{"compound": "La2MgCrAs", "space_group": "P4/mmm", "method": "ML-r²SCAN", "largest magnetic moment from the spin density integrated over an atomic sphere [Bohr magnetons]": 3.21}
{"compound": "orthorhombic Mn₂Pd₅Si", "space_group": "Cmmm", "method": "ML-r²SCAN", "largest magnetic moment from the spin density integrated over an atomic sphere [Bohr magnetons]": 4.23}
{"compound": "orthorhombic CsLiIrF₆", "space_group": "Ima2", "method": "ML-r²SCAN", "largest magnetic moment from the spin density integrated over an atomic sphere [Bohr magnetons]": 0.50}
{"compound": "CrNiGe", "space_group": "P63/mmc", "method": "ML-r²SCAN", "largest magnetic moment from the spin density integrated over an atomic sphere [Bohr magnetons]": 3.09}
{"compound": "orthorhombic Y₅CoRh₂", "space_group": "Pbam", "method": "ML-r²SCAN", "largest magnetic moment from the spin density integrated over an atomic sphere [Bohr magnetons]": 1.29}
{"compound": "monoclinic Sr₂AlVO₆", "space_group": "P2₁/m", "method": "ML-r²SCAN+U", "largest magnetic moment from the spin density integrated over an atomic sphere [Bohr magnetons]": 0.86}
{"compound": "tetragonal LaIr₄Co₄", "space_group": "P4₂/n", "method": "ML-r²SCAN", "largest magnetic moment from the spin density integrated over an atomic sphere [Bohr magnetons]": 1.89}
{"compound": "orthorhombic Ti₅MnPd₆", "space_group": "Cmmm", "method": "ML-r²SCAN", "largest magnetic moment from the spin density integrated over an atomic sphere [Bohr magnetons]": 4.00}
{"compound": "rhombohedral Ni₃AuSb₁₂", "space_group": "R-3", "method": "ML-r²SCAN", "largest magnetic moment from the spin density integrated over an atomic sphere [Bohr magnetons]": 0.32}
{"compound": "triclinic TiCaCo₂Fe₂O₇", "space_group": "P1", "method": "ML-r²SCAN+U", "largest magnetic moment from the spin density integrated over an atomic sphere [Bohr magnetons]": 3.41}
{"compound": "monoclinic Np₉H₃Co₂FO₆", "space_group": "P2₁/c", "method": "ML-r²SCAN+rVV10", "largest magnetic moment from the spin density integrated over an atomic sphere [Bohr magnetons]": 3.52}
{"compound": "InCuGa", "space_group": "P63/mmc", "method": "ML-r²SCAN", "largest magnetic moment from the spin density integrated over an atomic sphere [Bohr magnetons]": 0.31}